Estimated by a model fitted to DFT

compound; space group; system; theory; remark; result
zinc-blende GaAs; -; substitutional O on the As site next to substitutional Ge on the Ga site; estimated HSE; -; pairing energy for Ge_Ga[+] + O_As[+] ⇌ (Ge_Ga–O_As)[2+] (positive if bound) -0.28 eV
monoclinic ZrO₂; P2₁/c; substitutional Be on the Zr site next to substitutional Ag on the Zr site; ML-estimated HSE; shallow levels aren't counted; Ec − ε(3-/4-) 2.8 eV
monoclinic HfO₂; P2₁/c; O self-interstitial next to substitutional K on the Hf site; ML-estimated HSE; -; pairing energy for neutral defects (positive if bound) 1.72 eV
4H-SiC; -; substitutional Sc on the C site next to substitutional Ga on the Si site; estimated HSE; shallow levels aren't counted; ε(+/0) − Ev 1.11 eV
fcc Cu; Fm3̄m; Zn–vacancy pair moving on the Cu sublattice; ML-r²SCAN; -; migration barrier 0.81 eV
cubic InP; F4̄3m; substitutional Si on the In site next to substitutional As on the In site; ML-estimated HSE; -; pairing energy for As_In[0] + Si_In[+] ⇌ (As_In–Si_In)[+] (positive if bound) 0.19 eV
θ-Al₂O₃; -; Al vacancy next to substitutional Mn on the Al site; ML-HSE; -; pairing energy for Mn_Al[+] + V_Al[+] ⇌ (Mn_Al–V_Al)[2+] (positive if bound) 0.05 eV
cubic Sc₂O₃; -; substitutional Te on the O site next to substitutional Cl on the O site; ML-predicted HSE; -; pairing energy for Cl_O[0] + Te_O[0] ⇌ (Cl_O–Te_O)[0] (positive if bound) 0.63 eV
InGaZnO₄; P2/m; substitutional Sn on the Ga site next to substitutional Ag on the Ga site, ordered alloy structure; ML-HSE; shallow levels aren't counted; ε(+/0) − Ev 0.55 eV
β-Si₃N₄; P6₃/m; Mgᵢ migration, neutral charge state; ML-HSE; -; migration barrier 0.34 eV
wurtzite GaN; P6₃mc; substitutional Sr on the Ga site next to substitutional Cd on the Ga site; ML-HSE; shallow levels aren't counted; ε(-/2-) − Ev 1.39 eV
rutile SnO₂; P4₂/mnm; substitutional Sb on the Sn site next to substitutional As on the O site; ML-estimated HSE; -; pairing energy for As_O[+] + Sb_Sn[+] ⇌ (As_O–Sb_Sn)[2+] (positive if bound) -0.16 eV
CaF2; Fm-3m; Al on Ca's site next to interstitial Cu; estimated HSE; -; pairing energy for Al_Ca[+] + Cuᵢ[-] ⇌ (Al_Ca–Cuᵢ)[0] (positive if bound) 2.07 eV
rutile GeO₂; P4₂/mnm; Coᵢ migration, 2+ charge state; surrogate HSE; -; migration barrier 0.51 eV
zinc-blende SiGe; -; vanadium interstitial next to substitutional P on the Si site, ordered alloy structure; ML-HSE; shallow levels aren't counted; ε(2+/+) − Ev 0.47 eV
zinc-blende CdTe; F-43m; C on Cd's site next to Sn on Cd's site; surrogate HSE; -; pairing energy for neutral defects (positive if bound) 0.56 eV
HfZrO₄; Pc; substitutional Si on the Hf site next to substitutional F on the O site, ordered alloy structure; estimated HSE; -; pairing energy for F_O[-] + Si_Hf[2-] ⇌ (F_O–Si_Hf)[3-] (positive if bound) 0.79 eV
B1 MgO; -; Fe interstitial next to substitutional Ga on the Mg site; ML-estimated HSE; -; pairing energy for Ga_Mg[+] + Feᵢ[3+] ⇌ (Ga_Mg–Feᵢ)[4+] (positive if bound) -1.18 eV
ZrSiO₄; I4₁/amd; substitutional Ga on the Si site next to substitutional Ba on the Si site; ML-predicted HSE; -; pairing energy for neutral defects (positive if bound) 0.99 eV
molybdenite (MoS₂); P6₃/mmc; substitutional P on the Mo site next to substitutional Na on the Mo site; ML-HSE; shallow levels aren't counted; acceptor ionization energy (0/-) 0.08 eV
A-type La₂O₃; -; substitutional Sn on the La site next to substitutional Ge on the La site; ML-HSE; -; pairing energy for Ge_La[+] + Sn_La[+] ⇌ (Ge_La–Sn_La)[2+] (positive if bound) 0.32 eV
α-SnO; P4/nmm; H interstitial next to a Co interstitial; surrogate HSE; -; pairing energy for EF at the VBM (positive if bound) -0.32 eV
zinc-blende ZnS; -; H interstitial next to substitutional Mg on the Zn site; ML-HSE; -; pairing energy for Mg_Zn[0] + Hᵢ[+] ⇌ (Mg_Zn–Hᵢ)[+] (positive if bound) 0.18 eV
zinc-blende BN; -; N self-interstitial next to substitutional Br on the N site; ML-predicted HSE; -; pairing energy for Br_N[2+] + Nᵢ[0] ⇌ (Br_N–Nᵢ)[2+] (positive if bound) -0.38 eV